These calculated values have been blurred a little, so none is exact

Compound, Space group, System, Functional, Remark, Result
4H-SiC, "P6_3mc, no. 186", Al(Si)-C(Si) complex, approximate HSE06 hybrid DFT, -, binding energy (positive if they attract) (Al_Si(-1) + C_Si(0) → Al_Si–C_Si(-1)) -0.06 eV
α-Al2O3, -, Ga(Al)-Zn(Al) complex, approximate HSE06 hybrid DFT, -, binding energy (positive if they attract) (Ga_Al(0) + Zn_Al(+1) → Ga_Al–Zn_Al(+1)) -0.05 eV
monoclinic HfO2, "P2_1/c, no. 14", C(O)-Mg(Hf) complex, approximate HSE06 hybrid DFT, the host may rearrange around C_O–Mg_Hf(+4); C_O–Mg_Hf(+4) may not be converged; the host may rearrange around C_O(+6); C_O(+6) may not be converged, binding energy (positive if they attract) (C_O(+6) + Mg_Hf(-2) → C_O–Mg_Hf(+4)) 4.01 eV
HfSiO4, "I4_1/amd, no. 141", F(O)-v(Si) complex, approximate HSE06 hybrid DFT, the host may rearrange around F_O–v_Si(0); F_O–v_Si can rearrange into a lower defect; v_Si can rearrange into a lower defect, binding energy (positive if they attract) (F_O(+1) + v_Si(-1) → F_O–v_Si(0)) 2.2 eV
rhombohedral LaAlO3, R-3c, Mg on Al's site next to interstitial H, approximate HSE06 hybrid DFT, -, binding energy (positive if they attract) (Fermi level at the valence band's top) 0.21 eV
diamond cubic Si, Fd-3m, C on Si's site next to interstitial Fe, approximate HSE06 hybrid DFT, -, binding energy (positive if they attract) (Fermi level at the conduction band's bottom) -0.01 eV
ordered Hf0.5Zr0.5O2, "Pc, no. 7", "W(Hf)-Y(Hf) complex, ordered alloy", approximate HSE06 hybrid DFT, -, binding energy (positive if they attract) (between neutral defects) 2.64 eV
GaAs, -, Si(Ga)-v(Ga) complex, approximate HSE06 hybrid DFT, v_Ga can rearrange into a lower defect, binding energy (positive if they attract) (Si_Ga(+1) + v_Ga(-2) → Si_Ga–v_Ga(-1)) 0.98 eV
GaN, -, C(Ga)-Ca(Ga) complex, approximate HSE06 hybrid DFT, -, binding energy (positive if they attract) (Fermi level at the conduction band's bottom) 1.54 eV